Machine-learning estimates, not calculations

Formula & Case & Method & Remark & (-/0) thermodynamic transition level above the valence band edge [eV] \\
\hline
4H-SiC & Naᵢ–Cl_C & ML-HSE06 & shallow levels aren't counted & 3.13 \\